Estimates, from a fitted model

# ML-estimated electron affinity EA [electron volts]; ML-estimated Debye characteristic temperature [kelvins]; ML-estimated thermal conductivity [W m⁻¹ K⁻¹]; ML-estimated bulk modulus B [GPa]; ML-estimated volume per atom V₀ [Å³]
CaKSb | 2.02 222 2.26 24.8 36.6
Mg₀.₃Zn₂.₇P₂ | 3.67 342 2.60 73 18.22
F4RbTl | 4.61 192 1.36 39.0 17.23
Na₃Mn₂Br₇ | 2.16 178 0.87 20.0 28.1
Zn0.5Sn1.5N2 | 4.19 405 13.9 127 13.97
TeH₁₀PtC₃N₂ | 3.01 233 2.04 15.1 10.88
InP0.97N0.03 | 4.65 300 24.1 69 25.1
Ca0.35Zn0.65S | 2.93 328 2.68 60 21.1
Ar0.99Ga0.01 | -0.10 92.0 4.16 2.51 38.7
Cs₂ScAlF₈ | 0.07 327 1.64 49.2 16.33
ordered NaDySe₀.₅S₁.₅ | 2.64 288 2.54 47.0 23.5
P3̄m1 SrCd₅Sb₄ | 3.73 170 1.09 42.6 28.8
In2TeS | 4.32 180 1.17 38.6 26.8
RuS₄ | 4.26 309 9.4 38.4 19.48
Y₃Zn₃N₅ | 2.43 463 4.60 136 13.79
CH₅N₂SnCl₃ | 3.41 200 1.09 11.2 15.35
CdHf₃Se₇ | 4.43 197 1.38 57 25.2
Amm2 PbF₅CI₃Ag₂ | 3.45 118 0.299 20.4 23.0
Ba₂La₂Te₂S₃ | 2.74 204 1.14 44.2 32.9
C2/c Tl₂Se₃ | 4.06 125 0.56 22.8 28.1
Ir₀.₉₁Se₁.₉₆O₀.₀₄ | 4.89 244 5.2 119 19.28
SiH₆CNF₃ | 1.15 299 1.54 13.3 9.54
K₆SnS₄ | 1.07 211 1.07 20.4 30.9
TeS | 4.36 166 1.91 17.0 27.7